Crystal & Symmetry & Case & Method & Remark & Result \\
\hline
DyAsO4 & I41/a & - & ML-DFT-HSE06 & - & ion-clamped dielectric constant 3.55 \\
rhombohedral TlBiTe2(01-12)/orthorhombic La3TaO7(110) heterojunction, lattice match 3 & - & - & ML-r2SCAN+rVV10 with HSE06 band edges & - & valence-band offset (TlBiTe2 minus La3TaO7) 1.91 eV \\
Pu3Ti3Al2N10(021) surface & Cmmm & - & an ML model of the study of adsorption in HSE06 (starting from r2SCAN's structures) & - & HSE06-calculated hydrogen adsorption energy ΔE_H -1.31 eV \\
triberyllium diphosphide (Be3P2) & P4_2/nmc & substitutional Te impurity at the P site & ML-r2SCAN+rVV10 with HSE06 band edges & further charges may be stable & trap level Et − Ev (+1/0) 1.49 eV \\
BaSrCdMoO6 & Cm & - & ML-DFT-HSE06 & - & estimated energy gap 3.75 eV \\
Ce12Mg3Ti9Fe2O40 & Pnnn & - & ML-r2SCAN+U & - & bulk elastic modulus 161 GPa \\
HfNbZn16Sn2Rh12 & P-3m1 & - & ML-DFT-r2SCAN & - & bare plasma frequency ωpl 3.24 eV \\
zinc selenate (ZnSeO4) & P2_1/m & (001)-oriented surface, from the bulk band edges & ML-DFT-r2SCAN & - & ionization energy 8.53 eV \\
BaRaZr2Mo2O12 & P21 & Ba migration by the interstitial mechanism, charge: 2, path: the easiest & ML-r2SCAN on a learned potential's paths & - & Em 0.70 eV \\
Pt(111)/ZrNCl monolayer & - & - & ML-r2SCAN+rVV10 & - & unrelaxed work of separation W_sep 0.40 J/m^2 \\
amorphous S37Sb20Se43 & - & - & ML-r2SCAN+rVV10 & a learned potential made the glass & Young's modulus of elasticity 15.4 GPa \\
BaSnO3/YLuO3 interface on a (001) SrZrO3 substrate & - & - & an ML model of a dielectric-dependent hybrid+SOC & this method failed a lab check & conduction-band offset (YLuO3 minus BaSnO3) 3.95 eV \\